Estimated by a model fitted to DFT

ZnSe (F-43m), Ti migration by the interstitial mechanism, zinc-blende, charge +1 by surrogate r2SCAN -> energy barrier for diffusion (excluding formation) 1.32 eV
monoclinic HfO2, Re_Hf substitutional defect as a nearest neighbour of a single Al atom replacing Hf by estimated HSE06 (remark: shallow levels aren't counted) -> transition level above valence band (0/-1) 3.97 eV
crystalline InGaZnO4, with Ga and Zn ordered in rows, complex of a Ge_Ga substitution and W at a Zn site by ML-HSE06 -> binding energy (positive if they attract) (Ge_Ga(+1) + W_Zn(+4) → Ge_Ga–W_Zn(+5)) -1.22 eV
anatase (TiO2), empty Ti lattice site and Re substituting for Ti side by side by ML-predicted HSE06 (remark: shallow levels aren't counted) -> +3/-1 level relative to the VBM 1.56 eV
wurtzite GaN, Te at a site normally held by N immediately neighbouring the Re-on-Ga substitution by estimated HSE06 -> charge-conserving binding energy for Re_Ga(0) + Te_N(+1) → Re_Ga–Te_N(+1) 0.61 eV
wurtzite AlN (P63mc), Co_i interstitial beside a vacancy on the N site by surrogate HSE06 -> energy gain upon v_N(-1) + Co_i(-1) → v_N–Co_i(-2) 3.03 eV
3C-SiC, Zn_Si + V_Si complex in the -4 charge state by ML-predicted r2SCAN -> hopping barrier for long-range diffusion 3.82 eV
C (Fd-3m), Sr migration by the interstitial mechanism, diamond-cubic, charge +2 by surrogate HSE06 -> energy barrier for diffusion (excluding formation) 3.18 eV
BN (P63/mmc), Cu atom at an interstitial site with charge +2, hexagonal by ML-predicted r2SCAN -> migration energy 0.33 eV
cubic InP (F-43m), nearest-neighbour configuration of Ca on the In sublattice and a single Na atom replacing In by ML-HSE06 (remark: shallow levels aren't counted) -> charge transition level (-1/-2) below the conduction band minimum 0.83 eV
ceria (CeO2) (Fm-3m), In in place of one Ce atom next to Zr replacing a Ce atom by ML-predicted HSE06 -> binding energy (positive if they attract) (between neutral defects) 0.51 eV
Si2N2O (Cmc21), nearest-neighbor pair of an extra, interstitial Cu atom and Li at a Si site by estimated HSE06 -> binding energy (positive if they attract) (Li_Si(0) + Cu_i(+1) → Li_Si–Cu_i(+1)) 2.46 eV
β-Si3N4, substitutional Be on the Si site directly beside a single P atom replacing Si by estimated HSE06 -> energy lowering upon pairing, Be_Si(-2) + P_Si(-1) → Be_Si–P_Si(-3) -0.5 eV
alpha-Al2O3 (R-3c), first-neighbour pair formed by the Al monovacancy and an extra C atom between lattice sites by surrogate HSE06 -> defect-pair binding energy for v_Al(-3) + C_i(+4) → v_Al–C_i(+1) 6.31 eV
2H-WSe2 (P63/mmc), substitutional B on the W site and Ta on the W sublattice side by side by ML-HSE06 -> binding energy for all-neutral constituents 0.46 eV
wurtzite ZnO, F_i-Li_i complex by surrogate HSE06 -> charge-conserving binding energy for F_i(0) + Li_i(+1) → F_i–Li_i(+1) 0.39 eV